ML-DFT (r2SCAN) predicts that Hf2MoCu2 in Cmmm has a DFT+SOC formation energy of -0.09 eV per atom. ML-DFT (r2SCAN) predicts that Cs2Rb3IO6 in C2/m has a DFT+SOC formation energy of -1.27 eV per atom.